YLuO3–KNb0.75Ta0.25O3 heterointerface on LaAl0.75Sc0.25O3(001) by an ML model of a dielectric-dependent hybrid+SOC (remark: this method failed a lab check) -> Ev(YLuO3) - Ev(KTa0.25Nb0.75O3) 0.47 eV